Compound & Symmetry & Method & Electronic permittivity \\
\hline
TmBN2 & R-3m & ML-r2SCAN and r2SCAN+rVV10 & 4.78 \\
rhombohedral Cs$_{6}$OBr$_{4}$ & R$\bar{3}$c & ML-HSE & 2.71 \\